Within ML-r2SCAN meta-GGA, Ag2ZnAl (Pmm2) is found to have a spectral reflectance R(λ) at 450 nm of 71.1 %.

Within ML-r2SCAN meta-GGA, ordered ZnSn0.5Ge0.5P2 (No. 82) (for T = 300 K) is found to have a frequency ω at which the normalized cumulative κL reaches 90% of 95 cm⁻¹.

Within ML-r2SCAN meta-GGA, Sr2MgH6 (No. 129) is found to have an atomic volume of 12.8 Å^3/atom.

Within ML-r2SCAN+rVV10, Zr2NiS6 (No. 12) is found to have an elastic modulus c44 of 26.4 GPa.

Within ML-r2SCAN meta-GGA, Ba2PtSc4Ga3 (No. 115) is found to have a plasma frequency along the direction where it is lowest of 1.21 eV.

Within ML-r2SCAN meta-GGA, RbGdHfO4 (No. 113) is found to have an elastic modulus c33 of 100 GPa.

K4Ga3Si3O12Br (P-43n) was studied in ML-r2SCAN meta-GGA, where its lattice vibrational free energy at 50 K equals 72.8 meV per atom.

La2Zr10CuSb10Ir2 (No. 174) was studied in ML-r2SCAN meta-GGA, where its maximum plasma energy ħω_p equals 3.10 eV.

Within ML-r2SCAN meta-GGA, Tb9Ce3Al4Zn4Se28 (No. 87) (for T = 300 K) is found to have a percentage of lattice thermal conductivity from wave-like tunnelling of 22.6.

Within ML-r2SCAN meta-GGA, Ca3YbS4 (No. 47) is found to have a Young's modulus of 108 GPa.

Sb2O5 (No. 59) was studied in ML-r2SCAN shifted to the HSE06 gap, where its birefringence value (Δn) at λ = 589 nm equals 0.095.

Within ML-r2SCAN meta-GGA, BiMgS2Cl (No. 62) is found to have a Poisson's ratio ν of 0.262.